Task: estimate the ML-r2SCAN+U+rVV10 result for rhombohedral Mn3GeCl8 [R-3m].
Answer: mean electron effective mass 1.58 m_e

Task: estimate the ML-DFT-r2SCAN result for Cs3Nd(PO4)2 [P21/m].
Answer: static dielectric constant 9.4

Task: estimate the ML-DFT-r2SCAN result for monoclinic SrAlGeN3 [P2_1].
Answer: estimated band gap 3.42 eV

Task: estimate the ML-GW (G0W0@HSE06) result for triclinic LiNd4Y4Be2CoO16 [P-1] (remark: 4f levels left out).
Answer: estimated band gap 4.60 eV